VPt5 (space group No. 123) by ML-r2SCAN => density of states at the Fermi level 1.08 per eV per atom
Zr20Cd3In (space group C2) by ML-r2SCAN => density of states at the Fermi level 0.95 per eV per atom